Rough figures, taken from calculations and perturbed at random

At the approximate HSE06 hybrid DFT level, the B_C-B_C complex in 3C-SiC (F-43m) shows a transition level below conduction band (+1/0) of 2.69 eV.